- La2MgPt3Sb4 [R-3m]: ML-r2SCAN lightness in the CIE L*a*b* color space 74.7
- tetragonal ordered YNi2Al0.5Ga1.5 [P-4m2]: ML-r2SCAN lightness in the CIE L*a*b* color space 79.1
- orthorhombic GaIrO4 [Cmmm]: ML-r2SCAN+U lightness in the CIE L*a*b* color space 55.5
- rhombohedral PdZr4Zn2 [R-3m]: ML-r2SCAN lightness in the CIE L*a*b* color space 78.7
- Si2Pd4Ge3P [P-4m2]: ML-r2SCAN lightness in the CIE L*a*b* color space 80.1
- tetragonal MgBaZnAl2 [I4mm]: ML-r2SCAN lightness in the CIE L*a*b* color space 80.6
- orthorhombic La2CuAuZn4 [Amm2]: ML-r2SCAN lightness in the CIE L*a*b* color space 82.6
- La2Pd3Si4 [Cmce]: ML-r2SCAN lightness in the CIE L*a*b* color space 75.7
- TiCrIrZn [F-43m]: ML-r2SCAN lightness in the CIE L*a*b* color space 78.7
- MnNbVGa3Fe4 [P4/mmm]: ML-r2SCAN lightness in the CIE L*a*b* color space 78.0
- tetragonal ScHfPt2 [P4/mmm]: ML-r2SCAN lightness in the CIE L*a*b* color space 77.8
- monoclinic HfRhNAu [Cm]: ML-r2SCAN lightness in the CIE L*a*b* color space 74.3
- tetragonal Pd4InSn6 [I-42m]: ML-r2SCAN lightness in the CIE L*a*b* color space 83.9
- TiGa2Al2 [Cmcm]: ML-r2SCAN lightness in the CIE L*a*b* color space 81.3
- orthorhombic YScAu2 [Pmmn]: ML-r2SCAN lightness in the CIE L*a*b* color space 74.2
- InSr3Zr3 [Cmcm]: ML-r2SCAN lightness in the CIE L*a*b* color space 78.6
- NbPd5Ga [P4/mmm]: ML-r2SCAN lightness in the CIE L*a*b* color space 83.1
- Zr2Hf6Ni [C2/m]: ML-r2SCAN lightness in the CIE L*a*b* color space 80.0
- tetragonal Y10Nb3Ga2Si15Pt20 [P-4m2]: ML-r2SCAN lightness in the CIE L*a*b* color space 74.5
- monoclinic Pd2Au3Cu2 [C2/m]: ML-r2SCAN lightness in the CIE L*a*b* color space 81.3
- tetragonal Pt3PdZn4 [I4/mmm]: ML-r2SCAN lightness in the CIE L*a*b* color space 79.0
- cubic SrLa3Ag2Rh6 [Fd-3m]: ML-r2SCAN lightness in the CIE L*a*b* color space 77.6
- NbIrAl [P-62m]: ML-r2SCAN lightness in the CIE L*a*b* color space 80.0
- Y3SrNi8 [P-3m1]: ML-r2SCAN lightness in the CIE L*a*b* color space 79.8